ML estimates for possibly hypothetical materials:

Ti-terminated Ti2AlN(0001) covered by Nb(110); ML-r2SCAN+rVV10; interfacial spacing d: 2.45 angstrom
rutile-type GeO2(101) covered by CoAl(110); ML-r2SCAN+rVV10; interfacial spacing d: 1.29 angstrom
LiYF4(112) covered by RuAl(110); ML-r2SCAN+rVV10; interfacial spacing d: 2.03 angstrom
V-terminated V3Si(111) covered by Pt3Sn(111); ML-r2SCAN+rVV10; interfacial spacing d: 1.65 angstrom
C49-type TiSi2(010) covered by Ni(001); ML-r2SCAN+rVV10; interfacial spacing d: 1.48 angstrom
NaTaO3(001) covered by Ag(111); ML-r2SCAN+rVV10; interfacial spacing d: 2.29 angstrom
ZrO2-terminated BaZrO3(001) covered by Tl(0001); ML-r2SCAN+rVV10; interfacial spacing d: 2.83 angstrom
Os(0001) on MoSi-ended Mo3Si(001) (A15 structure); ML-r2SCAN+rVV10; interfacial spacing d: 1.98 angstrom
Mo2C(101) covered by Ir(001); ML-r2SCAN+rVV10; interfacial spacing d: 1.75 angstrom
MoSi2(101) covered by Mo(110); ML-r2SCAN+rVV10; interfacial spacing d: 1.91 angstrom
tetragonal zirconia-type HfO2(001) covered by Cd(0001); ML-r2SCAN+rVV10; interfacial spacing d: 2.70 angstrom
SnO2(100) covered by Rh(001); ML-r2SCAN+rVV10; interfacial spacing d: 1.44 angstrom
Au(001) on YVO4(110) (zircon structure); ML-r2SCAN+rVV10; interfacial spacing d: 2.23 angstrom
TaB(101) covered by CuAu(101); ML-r2SCAN+rVV10; interfacial spacing d: 1.75 angstrom
Sc2Si2O7(111) covered by Ir(111); ML-r2SCAN+rVV10; interfacial spacing d: 2.06 angstrom
Cu3Au(111) on YF3(111) (β-YF3 structure); ML-r2SCAN+rVV10; interfacial spacing d: 2.03 angstrom
ZrN(001) covered by Al3Sc(111); ML-r2SCAN+rVV10; interfacial spacing d: 2.48 angstrom
Ag(001) on MgTiO3(10−14) (ilmenite structure); ML-r2SCAN+rVV10; interfacial spacing d: 1.87 angstrom
AlPO4(10−12) covered by Au(001); ML-r2SCAN+rVV10; interfacial spacing d: 2.35 angstrom
Ce(001) on Al-ended Ti2AlC(0001) (211 MAX structure); ML-r2SCAN+rVV10; interfacial spacing d: 2.50 angstrom
Mg-terminated KMgF3(001) covered by Au(111); ML-r2SCAN+rVV10; interfacial spacing d: 2.90 angstrom
PtCoO2(11−20) covered by Sb(0001); ML-r2SCAN+rVV10; interfacial spacing d: 2.04 angstrom
RuO2(100) covered by Pb(111); ML-r2SCAN+rVV10; interfacial spacing d: 1.70 angstrom
Os(0001) on Sr-ended SrZrO3(010) (orthorhombic perovskite structure); ML-r2SCAN+rVV10; interfacial spacing d: 2.41 angstrom